Predictions of a model fitted to DFT (not calculations):

When triclinic Mg2HgGe4N4 (P-1, No. 2) is calculated with ML-r2SCAN+rVV10, the shear modulus G is 44.5 GPa.